None of the values below was calculated or measured; each is a machine-learned estimate of what the named method would yield. Some random noise has been added.

Method: surrogate HSE06; property: incremental binding energy (separate cluster and interstitial minus the combined complex, all neutral); structure: an extra C atom between lattice sites trapped by a cluster of four C substituted next to a vacancy in Ge; value: 3.9 eV.
Within surrogate HSE06, the neutral-state binding energy for a complex of Ru on a host lattice site and Cr on a host lattice site at nearest-neighbour separation in silicon comes to 1.12 eV.
Going by surrogate HSE06, the association energy (energy released on pairing, with all species neutral) for substitutional Ag on the Si site with Sc occupying one Ge site as its nearest neighbour in SiGe, ordered as zinc blende (the real alloy is random) should be 1.7 eV.
In the surrogate HSE06 description of an extra Mo atom between lattice sites attached to the vacancy-centred Be4V cluster in germanium (remark: all defects neutral), the incremental interstitial binding energy is 1.31 eV.
With surrogate HSE06, the binding energy (cost of moving the two defects far apart, all species neutral) for a vacancy on the Ge sublattice with an interstitial N atom as its nearest neighbour in SiGe is 2.9 eV.
In the surrogate HSE06 description of the Au-on-Si substitution immediately neighbouring substitutional Nb on the Si site in SiGe, ordered as zinc blende (the real alloy is random), the pair binding strength (energy by which the neutral pair lies below its separate neutral constituents) is 1.21 eV.
At the surrogate HSE06 level, the trap binding energy (last interstitial only, all species neutral, positive if trapped) for Ge containing interstitial Na attached to a cluster of four Se substituted next to a vacancy is 1.8 eV.
In the surrogate HSE06 description of the nearest-neighbour configuration of one Zn atom in place of a host Si atom and a substitutional Co atom in silicon, the neutral complex binding energy is 0.38 eV.
For the neutral binding energy (referenced to the two isolated neutral defects, positive if pairing is favoured) of one Ba atom in place of a host Si atom paired with Sc at an interstitial site at nearest-neighbour distance in Si, surrogate HSE06 yields 2.8 eV.
